Surrogate-model predictions

Compound; Functional; Remark; Result
CoSn(10-10)/MgAg(111); ML-r2SCAN+rVV10; -; separation work 2.58 J/m²
ZrS(001)/SrTe(100); ML-r2SCAN+rVV10; this method failed a lab check: work of separation; separation work 0.36 J/m²
Ga(010) on MgO(110) (rock salt structure); ML-r2SCAN+rVV10; this method failed a lab check: a work of adhesion's change between two substrates; ideal work of separation (W_sep) 1.25 J/m²
BaAgSb(11-20)/CaCd₂Sb₂(0001); ML-r2SCAN+rVV10; -; separation work 0.99 J/m²
R-3m NaHoS2(0001) on Pm-3m CsPbF3(110); ML-r2SCAN+rVV10; -; separation work 0.42 J/m²
I41/a CaZnF4(001) on Pna21 ZnGeN2(010); ML-r2SCAN+rVV10; -; separation work 1.97 J/m²
P4/mmm NbIr(101) on I-43m Pd16S7(110); ML-r2SCAN+rVV10; -; separation work 3.55 J/m²
Cu(111)/tetragonal MoO₂(001); ML-r2SCAN+rVV10; -; separation work 1.65 J/m²
fluorite-structured CeO₂(111) with a NiAl(110) overlayer; ML-r2SCAN+rVV10; this method failed a lab check: a work of adhesion's change between two substrates; ideal work of separation (W_sep) 1.56 J/m²
Ag₂SiS₃(001)/CdO(100); ML-r2SCAN+rVV10; -; separation work 0.55 J/m²
RuSb₂(010)/Bi₂O₂Te(101); ML-r2SCAN+rVV10; -; separation work 0.55 J/m²
Ti-terminated 211 MAX-structured Ti₂SC(0001) with a Cr(110) overlayer; ML-r2SCAN+rVV10; this method has passed no lab check, and failed one on pairs that react; ideal work of separation (W_sep) 4.15 J/m²
Ta₂Se(001)/ZrB₁₂(100); ML-r2SCAN+rVV10; -; separation work 0.66 J/m²
Pd₃B(001)/FeP₂(001); ML-r2SCAN+rVV10; this method failed a lab check: work of separation; separation work 2.87 J/m²
cubic perovskite-structured KTaO₃(110) with an Y(0001) overlayer; ML-r2SCAN+rVV10; this method failed a lab check: a work of adhesion's change between two substrates; ideal work of separation (W_sep) 2.37 J/m²
VNi₃(112)/As₂O₅(110); ML-r2SCAN+rVV10; this method failed a lab check: work of separation; separation work 2.24 J/m²